## ordered Sr$_{0.5}$Ca$_{0.5}$GeF$_4$ (P312), at 300 K
ML-r2SCAN results
median group velocity of heat-carrying phonons: 2.0 km/s

## Nd$_4$BiOS$_6$ (Cm), at 300 K
ML-r2SCAN results
median group velocity of heat-carrying phonons: 1.8 km/s

## Cu2PbGeTe2S2 (Fmm2), at 300 K
ML-r2SCAN results
median group velocity of heat-carrying phonons: 1.4 km/s

## Cr$_2$Cd$_2$GeTe$_6$ (R3), at 300 K
ML-r²SCAN+rVV10 results
median group velocity of heat-carrying phonons: 1.6 km/s

## rubidium orthosilicate (P4$_2$/n), at 300 K
ML-r2SCAN results
median group velocity of heat-carrying phonons: 1.7 km/s

## HgBeS$_2$ (Pmc2$_1$), at 300 K
ML-r2SCAN results
median group velocity of heat-carrying phonons: 2.0 km/s

## Pr$_2$Mg(SO$_4$)$_2$(TeO$_3$)$_2$ (P$\bar{1}$), at 300 K
ML-r2SCAN results
median group velocity of heat-carrying phonons: 2.3 km/s

## Al$_2$SbTe$_4$ (P4/nnc), at 300 K
ML-r²SCAN+rVV10 results
median group velocity of heat-carrying phonons: 1.5 km/s

## MgCu$_2$WO$_6$ (C2/c), at 300 K
ML-r2SCAN results
median group velocity of heat-carrying phonons: 2.7 km/s

## ScSbO3 (C2/c), at 300 K
ML-r2SCAN results
median group velocity of heat-carrying phonons: 2.7 km/s

## ZnZrCo$_2$Sb$_2$ (I$\bar{4}$2d), at 300 K
ML-r2SCAN results
median group velocity of heat-carrying phonons: 2.6 km/s

## Nb$_2$Zn$_2$CdSe$_6$ (P4$_2$/mnm), at 300 K
ML-r²SCAN+rVV10 results
median group velocity of heat-carrying phonons: 1.9 km/s

## Rb2SrNiF6 (Fm-3m), at 300 K
ML-r²SCAN+U results
median group velocity of heat-carrying phonons: 2.4 km/s

## Mn$_2$HfS$_4$ (P4$_1$22), at 300 K
ML-r2SCAN results
median group velocity of heat-carrying phonons: 2.4 km/s

## Sr$_{23}$PdNb$_4$O$_{32}$ (Cm), at 300 K
ML-r2SCAN results
median group velocity of heat-carrying phonons: 2.9 km/s

## K3LuTlIn9Se14 (P212121), at 300 K
ML-r²SCAN+rVV10 results
median group velocity of heat-carrying phonons: 1.3 km/s